Values estimated by a neural network for real and hypothetical materials

Tl2ReI5Br (I4mm)
functional: ML-r2SCAN+rVV10
conduction-band effective mass parallel to the ab plane: 0.81 mₑ

Cs2LiU6Tl3O24 (#78)
functional: ML-r2SCAN meta-GGA
conduction-band effective mass parallel to the ab plane: 12.2 mₑ

Tl2AgI3 (#148)
functional: ML-r2SCAN+rVV10
conduction-band effective mass parallel to the ab plane: 0.49 mₑ

Pd3As2S8 (P-3m1)
functional: ML-r2SCAN+rVV10
conduction-band effective mass parallel to the ab plane: 0.61 mₑ

Nb11Tc7O52 (#143)
functional: ML-r2SCAN meta-GGA
conduction-band effective mass parallel to the ab plane: 3.0 mₑ

Lu2Mg3Ti2GeO12 (I41/acd)
functional: ML-r2SCAN meta-GGA
conduction-band effective mass parallel to the ab plane: 2.40 mₑ

RbKZrBr6 (#163)
functional: ML-r2SCAN+rVV10
conduction-band effective mass parallel to the ab plane: 11.9 mₑ

GaTiSbO6 (P-421m)
functional: ML-r2SCAN meta-GGA
conduction-band effective mass parallel to the ab plane: 1.52 mₑ

IrTe6I3 (#167)
functional: ML-r2SCAN+rVV10
conduction-band effective mass parallel to the ab plane: 0.56 mₑ

LiPaO2Se (#99)
functional: ML-r2SCAN meta-GGA
conduction-band effective mass parallel to the ab plane: 8.0 mₑ

LiAgSn2Br3Cl3 (R3)
functional: ML-r2SCAN+rVV10
conduction-band effective mass parallel to the ab plane: 1.17 mₑ

FrCs2Ru2Cl9 (#194)
functional: ML-r2SCAN+rVV10
conduction-band effective mass parallel to the ab plane: 20.8 mₑ